| Compound | Symmetry | Method | Splitting of the top two valence bands [eV] |
|---|---|---|---|
| Cs7O2I3 | Cmmm | ML-r2SCAN+rVV10 | 0.002 |
| Rb2Se3Zr | P2_1/m, No. 11 | ML-r2SCAN+rVV10 | 0.077 |
| AgLaOSrTe2 | Cmcm, No. 63 | ML-r2SCAN+rVV10 | 0.007 |
| caesium borohydride (CsBH4) | F-43m, No. 216 | ML-DFT (r2SCAN) | 0.004 |
| InNa3O8P2 | P3, No. 143 | ML-DFT (r2SCAN) | 0.005 |
| CsCaAuSe2 | Cmme | ML-r2SCAN+rVV10 | 0.153 |
| NdO3Tm | P4_32_12, No. 96 | ML-DFT (r2SCAN) | 0.000 |
| CaCuO3Y | Cm, No. 8 | ML-DFT (r2SCAN) | 0.041 |
| bismuth oxide fluoride (BiOF) | Pbca, No. 61 | ML-r2SCAN+rVV10 | 0.000 |
| C7H6O2P5 | P-1, No. 2 | ML-r2SCAN+rVV10 | 0.127 |
| Mo4O13Rb2 | P-1, No. 2 | ML-DFT (r2SCAN) | 0.005 |
| C19H12BrGa | Cm, No. 8 | ML-r2SCAN+rVV10 | 0.014 |
| Ra4YCuW2O12 | P4/mmm | ML-DFT (r2SCAN) | 0.039 |
| Ga2Mg3Se6 | R3, No. 146 | ML-r2SCAN+rVV10 | 0.220 |
| ErO2Se2Tl2Tm | R-3m, No. 166 | ML-r2SCAN+rVV10 | 0.787 |
| C14H36Mg2Cl8S6 | P1, No. 1 | ML-r2SCAN+rVV10 | 0.024 |